ML estimates

We ran ML-r2SCAN+rVV10 on the (110) face of monoclinic Ag2SrSiTeSe3 (space group Cm) and found that its surface energy is 0.5 J/m2.
When the (1-10) face of triclinic Sr24CrZr5O36 (space group P-1) is calculated with ML-r²SCAN, the ionization energy is 2.9 eV.
We ran ML-r²SCAN on the (001) face of tetragonal Co2MnO4 (space group I4/mmm) and found that its ionization energy is 4.6 eV.
When triclinic MoO3 (space group P-1) is calculated with ML-HSE, the electronic permittivity is 4.9.
When the interface of Cd0.9375Mg0.0625S0.5Te0.5 with AlAsSb (93.75% Sb), coherently strained to (001)-oriented In0.6875Ga0.3125As is calculated with ML-HSE06 with spin–orbit coupling (remark: this method failed a lab check), the hole barrier from the first layer into the second is -0.9 eV.
When SiC(100) [F-43m] grown on monoclinic Ni3Sn4(100) is calculated with ML-r2SCAN+rVV10 (remark: this method failed a lab check), the work of separation is 3.9 J/m².
When orthorhombic perovskite SrRuO3(100) on cubic Li2S(111) is calculated with ML-r2SCAN+rVV10 with HSE06 band edges (remark: this method failed a lab check), the electron barrier is 2.8 eV.
When crystalline MoTaN2 on amorphous ZrO2 with 2 O/nm² between them is calculated with ML-r²SCAN (remark: a learned potential made the glass; this method failed a lab check), the effective work function is 4.0 eV.